Surrogate-model predictions

Within surrogate r²SCAN+rVV10, I4/mcm Cr5B3(101) on I4/mmm Sr2TiO4(001) (remark: this method failed a lab check: work of separation) is found to have an ideal work of separation of 1.6 J/m².

P42/mnm RuO2(101) on Pm-3m RuAl(110) was studied in surrogate r²SCAN+rVV10, where its ideal work of separation equals 3.1 J/m².

I4/mmm Ca2ZnN2(001) on Pa-3 PtP2(100) was studied in surrogate r²SCAN+rVV10, where its ideal work of separation equals 1 J/m².

Within surrogate r²SCAN+rVV10, NbIr3(110) on top of C-type Pr2O3(110) (remark: this method failed a lab check: work of separation) is found to have an ideal work of separation of 2.5 J/m².

Cr3C2(100) on top of Co2FeAl(110) was studied in surrogate r²SCAN+rVV10, where its ideal work of separation equals 4.4 J/m².

GeS(100) on top of hexagonal CdS(10-10) was studied in surrogate r²SCAN+rVV10, where its ideal work of separation equals 0.4 J/m².

Within surrogate r²SCAN+rVV10, Pt(111) on top of TaGe2(0001) is found to have an ideal work of separation of 4.7 J/m².

Within surrogate r²SCAN+rVV10, P6/mmm YB2(10-10) on I4/mcm Ta2Ni(110) is found to have an ideal work of separation of 5.9 J/m².

MoP2(010) on top of Al4CO4(110) was studied in surrogate r²SCAN+rVV10 (remark: this method failed a lab check: work of separation), where its ideal work of separation equals 0.9 J/m².

NbRh3(110) on top of Pd3S(001) was studied in surrogate r²SCAN+rVV10, where its ideal work of separation equals 3.8 J/m².

Within surrogate r²SCAN+rVV10, Er2O2Se(0001) on top of GdVO4(100) is found to have an ideal work of separation of 1 J/m².

ZrTe5(010) on top of Co2FeGa(111) was studied in surrogate r²SCAN+rVV10, where its ideal work of separation equals 1.6 J/m².

Fm-3m TaC(100) on P4/nmm HfSiS(001) was studied in surrogate r²SCAN+rVV10, where its ideal work of separation equals 0.7 J/m².

Within surrogate r²SCAN+rVV10, TaP(101) on top of Cu(100) is found to have an ideal work of separation of 3.2 J/m².

Cmcm ZrSi2(010) on R-3m B6O(01-12) was studied in surrogate r²SCAN+rVV10 (remark: this method failed a lab check: work of separation), where its ideal work of separation equals 3.8 J/m².

Within surrogate r²SCAN+rVV10, ZnF2(100) on top of cubic C(100) is found to have an ideal work of separation of 1.6 J/m².

K2Te(111) on top of PtF4(110) was studied in surrogate r²SCAN+rVV10, where its ideal work of separation equals 1.5 J/m².

Within surrogate r²SCAN+rVV10, ZrTe2(0001) on top of Hf3AlN(001) is found to have an ideal work of separation of 1.5 J/m².

Within surrogate r²SCAN+rVV10, WN(10-10) on top of YCuS2(100) (remark: this method failed a lab check: work of separation) is found to have an ideal work of separation of 0.4 J/m².

NbGe2(0001) on top of Os(0001) was studied in surrogate r²SCAN+rVV10, where its ideal work of separation equals 4.4 J/m².

Al(110) on top of GeAsSe(001) was studied in surrogate r²SCAN+rVV10 (remark: this method failed a lab check: work of separation), where its ideal work of separation equals 0.5 J/m².

Within surrogate r²SCAN+rVV10, the Pd(001)/Na2O(110) (antifluorite type) interface (remark: this method failed a lab check: a work of adhesion's change between two substrates) is found to have an ideal work of separation of 1.5 J/m².

Cu2SnTe3(101) on top of hexagonal ZnS(10-10) [4H polytype] was studied in surrogate r²SCAN+rVV10 (remark: this method failed a lab check: work of separation), where its ideal work of separation equals 0.5 J/m².

LuPd(111) on top of Pd3Sn(111) was studied in surrogate r²SCAN+rVV10, where its ideal work of separation equals 2.9 J/m².

MgAg(110) on top of HoHg(110) was studied in surrogate r²SCAN+rVV10, where its ideal work of separation equals 1.8 J/m².

FeAl3Si2(001) on top of ZnGa2Te4(100) was studied in surrogate r²SCAN+rVV10 (remark: this method failed a lab check: work of separation), where its ideal work of separation equals 1.2 J/m².

Within surrogate r²SCAN+rVV10, BiTi8O7(010) on top of TaAs(001) is found to have an ideal work of separation of 2.9 J/m².

Within surrogate r²SCAN+rVV10, Fm-3m AgBr(111) on Fm-3m Be2C(111) is found to have an ideal work of separation of 0.7 J/m².

Within surrogate r²SCAN+rVV10, IrO2(110) on top of RuB2(001) is found to have an ideal work of separation of 2.4 J/m².

NiS(02-21) on top of TiRu(111) was studied in surrogate r²SCAN+rVV10, where its ideal work of separation equals 3.4 J/m².

Mg(0001) on Si3N4(0001) (β-silicon nitride structure) was studied in surrogate r²SCAN+rVV10 (remark: this method failed its lab check), where its ideal work of separation equals 1.9 J/m².

Within surrogate r²SCAN+rVV10, P63/mcm Hf5Si3(10-10) on P-6m2 MoC(11-20) is found to have an ideal work of separation of 4.3 J/m².